Estimates, from a fitted model

# ML-estimated highest phonon frequency [cm⁻¹]; ML-estimated enthalpy of formation ΔH_f [eV atom⁻¹]
thulium tantalum sulfide (TmTaS₄) = 402 -1.6
CoSbSe = 287 -0.37
DyBi₂O₄F = 593 -2.4
Cu₀.₀₁Ag₂.₉₉SbS₄ = 360 -0.17
Eu₂PdCl₂O₂ = 450 -2.5
Ba₃Cd₂Si₂N₆ = 860 -0.9
PbO1.868S0.1 = 864 -1.1
Cs2SbAsO6 = 909 -1.8
Hf(SO₄)₂ = 1295 -2.1
magnesium platinum sulfide (MgPtS₃) (P6₃/mmc) = 381 -0.8
intermetallic Ba₂Ga₃Ag = 175 -0.46
KFeTeO = 584 -1.2
intermetallic CaW₁.₉Ga₀.₁ = 300 0.15
calcium thulium titanium oxide (Ca₆Tm₂Ti₄O₁₇) = 782 -3.5
O₀.₅S₀.₅ = 947 -0.9
LiNbCoHO5 = 1637 -2.1
barium thallium nitride (Ba₇Tl₃N₂) (Cmmm) = 258 -0.56
PbSe₀.₉₈Br₀.₀₂ = 41.3 -0.50
CdCu7Si2O18 = 879 -1.1
Rb2PdBr4 = 241 -1.4
BaEr2MnO5 = 706 -3.3
lithium chromium manganese oxide (LiCr₀.₁₅Mn₁.₈₅O₄) = 687 -2.1
AsCu₂Cl₃O₁₁ = 1160 -0.37
indium nickel oxide (InNiO₃) = 587 -1.5